Hf5Ge3(10-10)/ZnF2(110) was studied in ML-r2SCAN+rVV10 with HSE06 band edges (remark: this method failed a lab check), where its φBn equals 0.8 eV. Within ML-r2SCAN+rVV10 with HSE06 band edges, Im-3m Cs(110) on P21/m ZrSe3(001) (remark: this method failed a lab check) is found to have a φBn of 0.2 eV. Within ML-r2SCAN+rVV10 with HSE06 band edges, Re(0001)/KPrTe2(10-14) (remark: this method failed a lab check; 4f levels left out) is found to have a φBn of 0.3 eV. Within ML-r2SCAN+rVV10 with HSE06 band edges, CuAu3(100)/KErS2(10-14) (remark: this method failed a lab check; 4f levels left out) is found to have a φBn of 1.0 eV.